Estimated by a model fitted to DFT

Compound  Functional  Work per unit area to separate the interface into two free surfaces [J/m^2]
Fm-3m SnTe(110) on Pca21 HfO2(110)  surrogate r2SCAN+rVV10  0.69
film of cubic Ti2C(100) on tetragonal Y2BiO2(001)  surrogate r2SCAN+rVV10  2.03